At the ML-PBEsol level, Ho2NiOsSi (space group Pm) shows a shear modulus G of 50 GPa.
According to ML-r2SCAN, a dilute Ca impurity in Sn (space group I4/mmm) has a solution enthalpy referenced to the pure solute element of -1.15 eV.